Estimates from a network trained on simulations for known or invented materials (not first-principles results).

| Formula | Symmetry | Method | Static dielectric constant ε0 |
|---|---|---|---|
| orthorhombic Sc2O2(O2) | Immm | ML-DFT (r2SCAN) | 12.9 |
| orthorhombic Na2O | Pnma | ML-DFT (r2SCAN) | 10.7 |
| RbBi2BO5 | R-3c | ML-DFT (r2SCAN) | 17.9 |
| CaZrTa2O8 | C2/c | ML-hybrid DFT (HSE06) | 18.4 |
| hexagonal ErAlO3 | P6_3cm | ML-r2SCANh | 11.0 |
| ZnMnIn4S8 | Cm | ML-r2SCAN+rVV10 and HSE06 | 10.0 |
| monoclinic NbVO5 | Cc | ML-r2SCAN+U+rVV10 | 27.2 |
| trigonal Mn2SnF6 | P-31m | ML-r2SCAN+U and HSE06 | 19.5 |
| NaBi3Te5 | C2/c | ML-r2SCAN+rVV10 | 72 |
| orthorhombic RbPuF4 | Pnma | ML-r2SCAN+U and HSE06 | 8.9 |
| monoclinic Ag3PSe4 | Cm | ML-DFT (r2SCAN) | 12.2 |
| triclinic PrScSiO5 | P-1 | ML-r2SCAN+rVV10 | 14.5 |
| monoclinic Ba3PtZrSe3S3 | Cc | ML-r2SCAN and r2SCAN+rVV10 | 15.4 |
| tetragonal Ba2BiCu3O6 | P4/mmm | ML-PBEsol+U | 25.3 |
| AlInGaP3 | Cc | ML-r2SCAN and r2SCAN+rVV10 | 11.1 |
| BaSr2Ga8PbO16 | P-1 | ML-DFT (r2SCAN) | 12.6 |